# Machine-learning estimates for known or invented materials

(110) SrHgBr4 surface (space group I41/a, no. 88) | ML-DFT-r2SCAN | ionization potential 7.06 eV
(111) V17Mn3Si12 surface (space group Amm2, no. 38) | ML-RPBE | adsorption energy of H by RPBE -0.88 eV